Al(001) on ZrN(001) (rock salt structure) was studied in ML-r2SCAN+rVV10 (remark: this method failed a lab check), where its interfacial cleavage energy equals 1.85 J/m².

Within ML-r2SCAN+rVV10, Ir(111) on Ti2N(111) (anti-rutile structure) (remark: this method failed a lab check) is found to have an interfacial cleavage energy of 4.45 J/m².

Within ML-r2SCAN+rVV10, the interface between Ag(001) and Ga2O3(100) (β-gallia type) (remark: this method failed a lab check) is found to have an interfacial cleavage energy of 0.70 J/m².

Within ML-r2SCAN+rVV10, the interface between Rh(001) and FeB-type TiB(101) (remark: this method failed a lab check) is found to have an interfacial cleavage energy of 5.30 J/m².